# Neural-network predictions for materials that may not exist (not first-principles results)

1. ordered Sn<sub>0.1</sub>Ge<sub>0.4</sub>Si<sub>0.5</sub> (space group I-4), temperature: 300: ML-r2SCAN mean lattice thermal conductivity with one isotope of each element at 300 K by the Boltzmann equation in r2SCAN 54 W/(m K)
2. Si<sub>21.1</sub>Y<sub>10.7</sub>La<sub>3.9</sub>O<sub>64.2</sub> glass: ML-r2SCAN (remark: a learned potential made the glass) predicted gap with tail states 4.60 eV
3. SiC (111)B (F-43m)/tetragonal MgAs<sub>4</sub> (100): ML-r2SCAN+rVV10 with HSE06 band edges valence offset (film less substrate) -0.93 eV
4. Ni<sub>2</sub>Sb<sub>2</sub>O<sub>7</sub> (space group Fd-3m): ML-HSEsol predicted band gap 2.72 eV
5. amorphous NdN<sub>0.27</sub>O<sub>1.09</sub>–4H-SiC interface: ML-r2SCAN with hybrid band edges (remark: a learned potential made the glass; this method failed a lab check; 4f levels left out) electron barrier -0.41 eV
6. Pt<sub>3</sub>Sn (111)/Zr-ended SrZrO<sub>3</sub> (010) (orthorhombic perovskite type): ML-r2SCAN+rVV10 with HSE06 band edges electron barrier 2.65 eV
7. Ca<sub>3</sub>SiO (space group I4<sub>1</sub>/a), neutral V<sub>O</sub>, O-rich: ML-r2SCAN formation energy 7.19 eV
8. amorphous Al<sub>2</sub>O<sub>3</sub> with a BiNb overlayer: ML-r2SCAN (remark: a learned potential made the glass; this method failed a lab check) effective work function 4.42 eV
9. Ca3ZnSb2O9 (space group P63/mmc), Sb and Zn on each other's sites, charge: 0: ML-r2SCAN energy to exchange two nearby atoms 1.37 eV
10. K3O2F (space group P63/m): ML-HSE06 predicted band gap 3.66 eV
11. Sr (111)/NaTaO<sub>3</sub> (001) (orthorhombic perovskite type): ML-r2SCAN+rVV10 (remark: this method failed a lab check) work of separation 1.38 J/m²
12. Cu2CdSiSe4 (space group Pmn21), interstitial Ru: an ML model of the study of a defect (r2SCAN, against HSE06's band edges) (remark: further charges may be stable) defect's formation energy in mid-gap, under the growth that favours it 3.24 eV
13. SiO<sub>2</sub>/HfO<sub>2</sub> (amorphous, oxide dipole layer with Sm/Nb = 50/50): ML-r2SCAN (remark: a learned potential made the glass; this method failed a lab check; the HfO2 is largely crystalline) threshold shift -0.255 V
14. CsNa<sub>6</sub>V<sub>3</sub>WO<sub>14</sub> (space group C2/m): ML-r2SCAN mean lattice thermal conductivity with one isotope of each element at 300 K by the Boltzmann equation in r2SCAN 1.05 W/(m K)
15. GeSi<sub>4</sub>O<sub>2</sub>S<sub>4</sub> (space group I-4m2): ML-r2SCAN formation energy -1.12 eV/atom
16. Cu<sub>2</sub>V<sub>5</sub>S<sub>10</sub> (space group P-1): ML-r2SCAN plasma frequency 1.01 eV